Machine-learning estimates, not calculations

We ran estimated r2SCAN+rVV10 on a MgTe(11-20)/BiF3(101) stack and found that its W_sep is 0.84 J/m^2.

We ran estimated r2SCAN+rVV10 on a Ba3TiS5(001)/PtGeSe(010) stack and found that its W_sep is 0.83 J/m^2.

When an Al(111)/PbCl2(001) stack is calculated with estimated r2SCAN+rVV10 (remark: this method failed a lab check: work of separation), the W_sep is 0.45 J/m^2.

We ran estimated r2SCAN+rVV10 on a cubic CdS(100)/CaCl2(010) stack and found that its W_sep is 0.45 J/m^2.

We ran estimated r2SCAN+rVV10 on a ScAl3(100)/Ba2ZnN2(001) stack (remark: this method failed a lab check: work of separation) and found that its W_sep is 1.97 J/m^2.

When a TaB2(0001)/Hf(10-10) stack is calculated with estimated r2SCAN+rVV10, the W_sep is 6.73 J/m^2.

When a NbGa3(101)/ZrC(100) stack is calculated with estimated r2SCAN+rVV10, the W_sep is 2.23 J/m^2.

When P4/nmm ZrSiSe(001) on P63/mmc GaS(0001) is calculated with estimated r2SCAN+rVV10 (remark: this method failed a lab check: work of separation), the W_sep is 0.22 J/m^2.

We ran estimated r2SCAN+rVV10 on the TiSi(001)/Ca(001) interface (remark: this method has passed no lab check, and failed one on pairs that react) and found that its W_sep is 1.81 J/m^2.

When a NbGa3(101)/Pt3Si(11-1) stack is calculated with estimated r2SCAN+rVV10, the W_sep is 3.34 J/m^2.

We ran estimated r2SCAN+rVV10 on a Pt(100)/rhombohedral InSe(0001) stack (remark: this method failed a lab check: work of separation) and found that its W_sep is 1.22 J/m^2.

When a NiGe(001)/ferroelectric orthorhombic HfO2(100) stack is calculated with estimated r2SCAN+rVV10 (remark: this method failed a lab check: work of separation), the W_sep is 0.91 J/m^2.